Approximate values: calculated results with some random noise added.

We consider substitutional Sn next to substitutional Mg in cubic diamond (carbon), for which the approximate r2SCAN binding energy (positive if they attract) (Mg_C(-2) + Sn_C(0) → Mg_C–Sn_C(-2)) is 0.6 eV.
What does approximate HSE06 give for the binding energy (positive if they attract) (v_O(0) + H_i(+1) → v_O–H_i(+1)) of H at an interstitial site next to an O vacancy in rhombohedral perovskite lanthanum aluminate (remark: the atom fills the vacancy)? 3.81 eV.
With the approximate r2SCAN functional, the binding energy (positive if they attract) (Al_Ga(0) + Sn_In(+1) → Al_Ga–Sn_In(+1)) for Al on Ga's site next to Sn on In's site in InGaZnO4 (P2/m, an ordered alloy) works out to -0.2 eV.
If approximate r2SCAN is used for Si on Al's site next to a vacancy of O in rhombohedral LaAlO3 (R-3c), the resulting binding energy (positive if they attract) (Si_Al(+1) + v_O(+1) → Si_Al–v_O(+2)) is about 0.5 eV.
In this work, the binding energy (positive if they attract) (F_O(+1) + N_O(+4) → F_O–N_O(+5)) for N incorporated on the O sublattice next to F incorporated on the O sublattice in cubic yttrium oxide (remark: F_O–N_O(+5) may not be converged) at the approximate PBE0 level is about -1.01 eV.
The approximate HSE06 binding energy (positive if they attract) (Fermi level at mid-gap) for Mg incorporated on the Hf sublattice next to C incorporated on the O sublattice in monoclinic hafnium oxide (P21/c) is 3.03 eV.
[approximate HSE06] The binding energy (positive if they attract) (Fermi level at the conduction band's bottom) for Co at an interstitial site next to substitutional In in diamond cubic silicon is 0.64 eV.
The predicted binding energy (positive if they attract) (Be_Ga(-1) + v_As(+1) → Be_Ga–v_As(0)) for an As vacancy next to Be incorporated on the Ga sublattice in zinc-blende gallium arsenide (remark: v_As can rearrange into a lower defect), using approximate r2SCAN, is about 0.3 eV.
Turning to an O vacancy next to N incorporated on the O sublattice in rhombohedral lanthanum aluminate, the approximate HSE06 binding energy (positive if they attract) (N_O(-1) + v_O(0) → N_O–v_O(-1)) amounts to 0.6 eV.
Checked the approximate HSE06 binding energy (positive if they attract) (v_N(+1) + H_i(-1) → v_N–H_i(0)) for H at an interstitial site next to a N vacancy in h-boron nitride and got about 3.1 eV.
The predicted binding energy (positive if they attract) (N_O(+2) + Ta_Hf(+1) → N_O–Ta_Hf(+3)) for Ta incorporated on the Hf sublattice next to N incorporated on the O sublattice in ordered Hf0.5Zr0.5O2 (Pc, alloy with ordered site occupancy), using approximate HSE06, is about 0.0 eV.
We report the approximate HSE06 binding energy (positive if they attract) (F_O(+1) + N_O(+4) → F_O–N_O(+5)) for N incorporated on the O sublattice next to F incorporated on the O sublattice in zircon-type ZrSiO4 (remark: F_O–N_O(+5) may not be converged; the host may rearrange around F_O–N_O(+5); the host may rearrange around N_O(+4)) as -1.12 eV.
With exchange and correlation described by approximate PBE0, the binding energy (positive if they attract) (Sr_Hf(-2) + Y_Zr(-1) → Sr_Hf–Y_Zr(-3)) for Sr on Hf's site next to Y on Zr's site in HfZrO4 (Pc, an ordered alloy) is about 0.0 eV.
